Estimated by a model fitted to DFT

Formula  Symmetry  Case  Method  Remark  Result
cubic diamond (C)  -  complex of an interstitial H atom and Au occupying one C site at nearest-neighbour separation  ML-estimated HSE06  -  binding energy of the complex formed via Au_C(0) + H_i(+1) → Au_C–H_i(+1) 2.4 eV
bixbyite Y2O3  -  Ge on Y's site next to S on O's site  ML-estimated HSE06  -  binding energy (positive if they attract) (between neutral defects) 1.29 eV
polar orthorhombic HfO2  -  interstitial Cr beside Y substituting for Hf  estimated HSE06  -  binding energy for E_F pinned at mid-gap 0.54 eV
β-Ga2O3  C2/m  substitutional Hf on the Ga sublattice paired with Re on the Ga site  estimated HSE06  shallow levels aren't counted  transition level for +3/+2 relative to the VBM 2.13 eV
wurtzite beryllia  P6$_3$mc  vanadium interstitial migration, q=+3  estimated r²SCAN  -  migration barrier 1.83 eV
Hf0.5Zr0.5O2 in hafnia's polar orthorhombic form, with Hf and Zr in alternate (001) planes  -  Na_Hf-V_O complex  ML-estimated HSE06  -  binding energy (attraction positive) for Na_Hf(-1) + v_O(+2) → Na_Hf–v_O(+1) 1.46 eV
wurtzite ZnO  P63mc  B on Zn's site next to interstitial C  ML-predicted HSE06  -  complex binding energy with E_F at the valence band's top 0.37 eV
CuAu-type InGaAs2  -  Hf replacing an In atom beside Ca in place of one In atom, an ordered alloy  ML-HSE06  -  binding energy (positive if they attract) (between neutral defects) 0.91 eV
θ-Al2O3  -  1NN complex of an interstitial F atom with the Ta-on-Al substitution  ML-estimated HSE06  -  binding energy for Ta_Al(+2) + F_i(0) → Ta_Al–F_i(+2) 0.24 eV
Ge-I  -  substitutional Ti impurity neighboring a vanadium interstitial  estimated HSE06  shallow levels aren't counted  transition level above valence band (+1/0) 0.68 eV
4H-SiC  P63mc  boron atom occupying a silicon site next to rhenium replacing a silicon atom  estimated HSE06  -  binding energy associated with B_Si(-1) + Re_Si(0) → B_Si–Re_Si(-1) 0.24 eV
c-In2O3  -  nearest-neighbor pair of interstitial oxygen and an extra, interstitial copper atom  ML-estimated HSE06  shallow levels aren't counted  +3/+2 thermodynamic level (from VBM) 0.35 eV
zinc-blende ZnSe  -  Pd(i), q = 0  ML-predicted HSE06  -  migration energy 0.49 eV
silicon  -  diffusing Pd interstitials carrying total charge +2  surrogate r2SCAN  -  migration energy 0.61 eV
m-ZrO2  -  S substituting for O paired with substitutional W on the Zr sublattice  ML-predicted HSE06  -  binding energy (positive if they attract) (S_O(0) + W_Zr(0) → S_O–W_Zr(0)) 0.49 eV
SiGe, ordered as zinc blende (the real alloy is random)  -  arsenic substituting for germanium next to a germanium interstitial  ML-HSE06  -  binding energy of the pair in charge state 0 0.42 eV